Estimates, from a fitted model

Columns: ML-estimated high-frequency dielectric constant; ML-estimated characteristic Debye temperature [kelvin]; ML-estimated bulk modulus [gigapascals]
GaYb3O6 is 3.70 412 162
Fe2K3F9 is 2.27 364 41.3
BaCu2Ge2PbS7 is 6.8 244 40.9
Li0.97Ag0.03F is 1.85 650 64
Pb1.83Mg0.2Nb1.8O6.39 is 5.7 305 89
CsC3I13 is 4.72 95.7 8.4
Bi2Te2.99Se0.01 is 35.2 162 33.6
BeGeP2 is 9.3 554 93